Calculated results with some random noise added

gallium nitride GaN, Al–P complex (Al(Ga)–P(N))
functional: approximate DFT-HSE06
complex binding energy (neutral pair from neutral constituents, positive = bound): -0.66 eV

monoclinic HfO2 (space group P21/c), Al on Hf's site next to interstitial Cu
functional: approximate DFT-HSE06
complex binding energy (neutral pair from neutral constituents, positive = bound): 5.05 eV

calcium fluoride CaF2 (space group Fm-3m), O–vacancy complex (O(F)–v(F))
functional: approximate DFT-HSE06
complex binding energy (O(F)′ + v(F)′ ⇌ (O(F)–v(F))′′, positive = bound): -0.46 eV

aluminum nitride AlN, Ge–vacancy complex (Ge(Al)–v(Al))
functional: approximate DFT-HSE06
remark: v_Al can rearrange into a lower defect
complex binding energy (EF at the CBM, positive = bound): 0.11 eV

Ge, In–vacancy complex (In(Ge)–v(Ge))
functional: approximate DFT-HSE06
complex binding energy (EF at midgap, positive = bound): 1.4 eV

BN (space group F-43m), C–vacancy complex (C(N)–v(N))
functional: approximate DFT-HSE06
remark: C_N–v_N can rearrange into a lower defect; v_N can rearrange into a lower defect
complex binding energy (C(N)× + v(N)•• ⇌ (C(N)–v(N))••, positive = bound): 2.58 eV

monoclinic Ga2O3, Be–Be complex (Be(Ga)–Be(Ga))
functional: approximate DFT-HSE06
complex binding energy (neutral pair from neutral constituents, positive = bound): 0.17 eV

zinc-blende ZnSe (space group F-43m), Cl on Se's site next to interstitial H
functional: approximate DFT-HSE06
remark: Cl_Se–H_i(+2) is lower with its parts further apart
complex binding energy (Cl(Se)• + H(i)• ⇌ (Cl(Se)–H(i))••, positive = bound): -0.3 eV